formula; method; γ_int [J m-2]
TiIr3 on Si(001), with segregated H; ML-r2SCAN meta-GGA; 0.00
HfNi2Ga contact to Ga2AsSb(110); ML-r2SCAN meta-GGA; 0.62
trinickel boride contact to aluminum phosphide (001); ML-r2SCAN meta-GGA; 1.00
Ni2In3 on ZnTe(110); ML-r2SCAN meta-GGA; 0.84
Ta3Sn contact to α-Ga2O3(0001); ML-r2SCAN meta-GGA; -1.07
titanium silicon carbide contact to Ga2AsSb(001); ML-r2SCAN meta-GGA; -0.67
Ti2Ga3 contact to c-BN(110); ML-r2SCAN meta-GGA; 3.13
VIr3 contact to silicon(110), with Te segregation; ML-r2SCAN meta-GGA; 0.15
Zr5Si3 contact to 3C-SiC(001); ML-r2SCAN meta-GGA; 1.99
Y2In contact to aluminum arsenide (001); ML-r2SCAN meta-GGA; -0.96
Pt2Ge contact to diamond(001); ML-r2SCAN meta-GGA; 4.00
GdSi2 on BeTe(001); ML-r2SCAN meta-GGA; -0.42